Task: estimate the ML-r2SCAN+U result for ZnV2Ti2SO9 [P1, no. 1].
Answer: effective hole mass 6.4 m0

Task: estimate the ML-r2SCAN with hybrid band edges result for a film of Hf0.8Al0.2O1.9 on Ge7Sn (remark: a learned potential made the glass; this method failed a lab check).
Answer: electron barrier height 3.17 eV

Task: estimate the ML-r2SCAN meta-GGA result for Os2TlK3O8 [R3, no. 146].
Answer: effective hole mass 11.3 m0

Q: What does ML-r2SCAN meta-GGA give for largely disordered AlBa on amorphous SiO2 (remark: a learned potential made the glass; this method failed a lab check)?
A: The EWF is 2.79 eV.